crystal	space group	system	theory	remark	result
Zn$_{0.3125}$Hg$_{0.6875}$Te/Mg$_{0.5}$Cd$_{0.5}$Te interface, coherently strained to (110)-oriented CdTe	-	-	ML-HSE06+SOC	this method failed a lab check	conduction band step from Hg$_{0.6875}$Zn$_{0.3125}$Te to Cd$_{0.5}$Mg$_{0.5}$Te 1.23 eV
I-42m Cu2CdGeTe4(001) on Pn-3m SiC2N4(100)	-	-	ML-r2SCAN+rVV10 with HSE06 band edges	-	valence band step from SiC$_{2}$N$_{4}$ to Cu$_{2}$CdGeTe$_{4}$ 2.18 eV
BiNbAu$_{2}$	Pm$\bar{3}$m	(321)-oriented surface	ML-r2SCAN	-	specific surface energy 0.65 J m⁻²
amorphous S77La14B9 oxide	-	-	ML-r2SCAN+rVV10	a learned potential made the glass	ΔE$_{form}$ -2.10 eV atom⁻¹
Al$_{3}$VO$_{6}$	P2$_{1}$/m	Al–V antisite pair, charge: 0	ML-r2SCAN	-	energy cost of swapping two nearby atoms 0.75 eV
Dy$_{6}$C$_{2}$O$_{3}$N	C2/m	-	ML-r2SCAN	-	enthalpy of formation -2.27 eV atom⁻¹
non-crystalline Hf-Si-Al-O (cation ratio Hf:Si:Al = 56:26:18)	-	-	ML-r2SCAN+rVV10	a learned potential made the glass	ΔE$_{form}$ -3.42 eV atom⁻¹
K$_{2}$SnTe$_{2}$	Cmc2$_{1}$	-	ML-r2SCAN+rVV10	-	compression modulus 16.6 GPa
NH$_{5}$VSe$_{2}$O$_{7}$	P2$_{1}$/m	-	ML-HSE06	-	predicted energy band gap 3.74 eV
BaZnP$_{2}$	Cmcm	-	ML-r2SCAN+rVV10	-	enthalpy of formation -0.82 eV atom⁻¹
BiIn$_{0.25}$Sc$_{0.75}$O$_{3}$/PbTi$_{0.75}$Sn$_{0.25}$O$_{3}$ interface, coherently strained to (001)-oriented K$_{0.5}$Ag$_{0.5}$TaO$_{3}$	-	-	an ML model of a dielectric-dependent hybrid+SOC	this method failed a lab check	valence band step from PbSn$_{0.25}$Ti$_{0.75}$O$_{3}$ to BiSc$_{0.75}$In$_{0.25}$O$_{3}$ -0.04 eV
VTe3Br	C2/c	(010) surface	ML-r2SCAN+rVV10	-	VBM depth below vacuum 5.07 eV
La$_{3}$Ge$_{2}$	I$\bar{4}$3d	-	ML-r2SCAN	-	enthalpy of formation -0.87 eV atom⁻¹
ScMnFe2HO6	P3	Mg on Sc's site	ML-r2SCAN with HSE06 band edges	further charges may be stable	ε(0/1-) − E$_{v}$ 0.77 eV
non-crystalline gallium-germanium-selenium-sulfur (23 at.% Ga, 13 at.% Ge, 15 at.% Se and 49 at.% S)	-	-	an ML model of a learned potential	-	density 3.37 g cm⁻³
Y$_{4}$V$_{2}$C$_{3}$S$_{3}$	C2/c	-	ML-HSE06	-	predicted energy band gap 0.00 eV
Mn$_{5}$Ga$_{6}$Fe$_{12}$WC	P1	-	ML-r2SCAN	-	G 61 GPa
non-crystalline Si-Al-Zr-O (cation ratio Si:Al:Zr = 39:37:24)	-	-	ML-r2SCAN+rVV10	a learned potential made the glass	Young's modulus 100 GPa
OsB$_{2}$(110) covered by Pb(111)	-	-	ML-r2SCAN+rVV10	this method failed a lab check	W$_{sep}$ 1.56 J m⁻²
Sn (tin)	Fd$\bar{3}$m	dilute Si impurity	ML-r2SCAN	-	enthalpy of solution from the pure element 0.75 eV
non-crystalline gallium-antimony-sulfur (16 at.% Ga, 47 at.% Sb and 37 at.% S)	-	-	ML-r2SCAN+rVV10	a learned potential made the glass	density 4.82 g cm⁻³
ZnP$_{2}$ (zinc diphosphide)	P4$_{3}$2$_{1}$2	$\mathrm{O_{P}}$	ML-DD-RSH-CAM	further charges may be stable	ε(1+/0) − E$_{v}$ 1.15 eV
AlVO$_{4}$ (aluminum vanadate)	Cmcm	$\mathrm{v_{O}}$, in the growth that favours it most	ML-r2SCAN with HSE06 band edges	further charges may be stable	formation energy with the Fermi level at midgap 2.55 eV
BaNi$_{4}$As$_{2}$	C2/m	-	ML-r2SCAN+rVV10	-	plasma frequency ω$_{p}$ 3.04 eV